Estimated by a model fitted to DFT

| formula | symmetry | system | method | remark | result |
|---|---|---|---|---|---|
| beta-carborundum | - | carbon vacancy adjacent to an interstitial chromium atom | estimated HSE | shallow levels aren't counted | charge-state transition level (0/+) referenced to the VBM 1.91 eV |
| alpha-Al2O3 | R-3c | Ca on Al's site next to Li on Al's site | surrogate HSE | - | complex binding energy for Ca_Al⁰ + Li_Al⁰ ⇌ (Ca_Al-Li_Al)⁰ (energy released on pairing) 1.48 eV |
| m-hafnium dioxide | - | yttrium-for-hafnium substitution adjacent to an interstitial lithium atom | ML-estimated HSE | - | complex binding energy for Y_Hf⁻ + Li_i⁰ ⇌ (Y_Hf-Li_i)⁻ (energy released on pairing) 0.17 eV |
| wurtzite GaN | P63mc | Mn on Ga's site next to P on N's site | ML-predicted HSE | shallow levels aren't counted | charge-state transition level (+/2+) referenced to the VBM 0.47 eV |